Task: estimate the ML-HSE06 hybrid DFT result for SrV3O8 (C2/m).
Answer: optical dielectric constant 4.1

Task: estimate the ML-r2SCAN meta-GGA result for Ta2Pd (Fmmm).
Answer: mean linear CTE at 300 K 7 ppm/K

Q: What does ML-HSE06 hybrid DFT give for a F substitutional on O (F_{O}) in Li4UO5 (I4/m, no. 87) (remark: further charges may be stable)?
A: The ε(0/+1) − Ev is 2.5 eV.

Q: What does ML-r2SCAN meta-GGA give for TiV4Mo (P2_1/m, no. 11)?
A: The ħω_p is 3.3 eV.